Output of a DFT surrogate for materials that may not exist (not calculations)

With ML-r2SCAN+rVV10, we obtain for Li5SbTe [I41md] a hole effective mass m_h* of 0.55 m₀. Calculations on LiNi2TeO6 [R3] with ML-r2SCAN+U yield a hole effective mass m_h* of 5.9 m₀. With ML-DFT-r2SCAN, we obtain for Ba2SrAl2N4 [P1] a hole effective mass m_h* of 1.80 m₀. With ML-r2SCAN+rVV10, we obtain for CsAtCl2 [R-3m] a hole effective mass m_h* of 2.05 m₀. Calculations on BaSb2O(BO3)2 [P63/m] with ML-DFT-r2SCAN yield a hole effective mass m_h* of 1.31 m₀. With ML-r2SCAN+U, we obtain for InCoF6 [P-1] a hole effective mass m_h* of 7.3 m₀. Calculations on C7H14O6Rh2 [C2/c] with ML-r2SCAN+rVV10 yield a hole effective mass m_h* of 9.1 m₀. With ML-r2SCAN+rVV10, we obtain for Y2Zr2O2N2I3F [P-3m1] a hole effective mass m_h* of 0.75 m₀. Calculations on CoSbSe [P213] with ML-DFT-r2SCAN yield a hole effective mass m_h* of 0.52 m₀. Calculations on NaLa(CN2)2 [P21/m] with ML-DFT-r2SCAN yield a hole effective mass m_h* of 1.72 m₀. Calculations on Tb2OSeF2 [P63/m] with ML-DFT-r2SCAN yield a hole effective mass m_h* of 1.38 m₀. With ML-r2SCAN+rVV10, we obtain for P12H10N4 [P21/c] a hole effective mass m_h* of 2.57 m₀. With ML-DFT-r2SCAN, we obtain for Na2MoO3(SO3) [P213] a hole effective mass m_h* of 34 m₀. With ML-DFT-r2SCAN, we obtain for KNi2Te3 [P21] a hole effective mass m_h* of 1.47 m₀. Calculations on MnNbIO6 [C2/c] with ML-r2SCAN+U yield a hole effective mass m_h* of 3.6 m₀. Calculations on RbTi2N3 [P-3m1] with ML-DFT-r2SCAN yield a hole effective mass m_h* of 0.55 m₀. Calculations on BiAtCl2 [C2/m] with ML-r2SCAN+rVV10 yield a hole effective mass m_h* of 1.46 m₀. With ML-r2SCAN+U, we obtain for Rb2CCl2F2 [C2/m] a hole effective mass m_h* of 8.0 m₀. With ML-DFT-r2SCAN, we obtain for Rb2WO2F4 [Cm] a hole effective mass m_h* of 14.0 m₀. Calculations on Zn3SeI3Br4 [P1] with ML-r2SCAN+U+rVV10 yield a hole effective mass m_h* of 4.0 m₀. Calculations on TaVGa2Au6S11 [R-3c] with ML-DFT-r2SCAN yield a hole effective mass m_h* of 1.01 m₀. With ML-DFT-r2SCAN, we obtain for La2MgRuO6 [Ibam] a hole effective mass m_h* of 4.7 m₀. With ML-DFT-r2SCAN, we obtain for AgSnO(PO4) [C2/c] a hole effective mass m_h* of 7.1 m₀. Calculations on WP4O12 [C2/m] with ML-r2SCAN+U yield a hole effective mass m_h* of 17.6 m₀.